Machine-learning estimates, not calculations

Imm2 SrSi6N8(100) on P42/mnm FeF2(001) | surrogate r2SCAN+rVV10 | work of separation W_sep: 2.45 J/m^2
potassium hexachlorostannate (100)/aluminum fluoride (01-12) | surrogate r2SCAN+rVV10 | work of separation W_sep: 0.38 J/m^2
ZrW2(110)/YGe3(010) | surrogate r2SCAN+rVV10 | work of separation W_sep: 4.26 J/m^2
iron disulfide (100)/lanthanum disilicate (011) | surrogate r2SCAN+rVV10 | work of separation W_sep: 0.44 J/m^2
copper(100)/triiron aluminide (111) | surrogate r2SCAN+rVV10 | work of separation W_sep: 3.07 J/m^2
indium phosphate (011)/AlGaN2(100) [wurtzite (11-20)] | surrogate r2SCAN+rVV10 | work of separation W_sep: 1.5 J/m^2
ThNi2(0001)/niobium-germanium(100) | surrogate r2SCAN+rVV10 | work of separation W_sep: 4.8 J/m^2
tungsten diboride (0001)/vanadium aluminum carbide (0001) | surrogate r2SCAN+rVV10 | work of separation W_sep: 6.58 J/m^2